tetragonal BaGe2As2 (P42mc, no. 105), Ba and Ge on each other's sites, charge: 0 / ML-r2SCAN meta-GGA / total energy change on exchanging the positions of two nearby atoms: 3.89 eV
Hf2N2S (P-3m1), N and S on each other's sites, charge: 0 / ML-r2SCAN meta-GGA / total energy change on exchanging the positions of two nearby atoms: 4.65 eV
cubic TiV5Co20B10 (Fm-3m, no. 225), Co and V on each other's sites, charge: 0 / ML-r2SCAN meta-GGA / total energy change on exchanging the positions of two nearby atoms: 1.03 eV
tetragonal CaHfN2 (P4/nmm, no. 129), Ca and Hf on each other's sites, charge: 0 / ML-r2SCAN meta-GGA / total energy change on exchanging the positions of two nearby atoms: 1.86 eV
hexagonal Sc5Bi3S (P63/mcm, no. 193), Bi and Sc on each other's sites, charge: 0 / ML-r2SCAN meta-GGA / total energy change on exchanging the positions of two nearby atoms: 4.21 eV
hexagonal ZrAu2Cd9 (P6/mmm, no. 191), Cd and Au on each other's sites, charge: 0 / ML-r2SCAN meta-GGA / total energy change on exchanging the positions of two nearby atoms: 0.39 eV
ZrTiNb4 (P2/m), Nb and Ti on each other's sites, charge: 0 / ML-r2SCAN meta-GGA / total energy change on exchanging the positions of two nearby atoms: -0.11 eV
orthorhombic ordered TiGe0.5Si1.5 (C2221, no. 20), Ge and Si on each other's sites, charge: 0 / ML-r2SCAN meta-GGA / total energy change on exchanging the positions of two nearby atoms: -0.05 eV
tetragonal Sr3LaZn4 (P4/mmm, no. 123), Zn and Sr on each other's sites, charge: 0 / ML-r2SCAN meta-GGA / total energy change on exchanging the positions of two nearby atoms: 1.80 eV
V5Cr5P6 (Amm2), V and P on each other's sites, charge: 0 / ML-r2SCAN meta-GGA / total energy change on exchanging the positions of two nearby atoms: 2.61 eV
orthorhombic Y2SeO2 (Immm, no. 71), O and Se on each other's sites, charge: 0 / ML-r2SCAN meta-GGA / total energy change on exchanging the positions of two nearby atoms: 4.17 eV
monoclinic Ag2CdSiSe4 (Cm, no. 8), Ag and Cd on each other's sites, charge: 0 / ML-r2SCAN meta-GGA / total energy change on exchanging the positions of two nearby atoms: 0.06 eV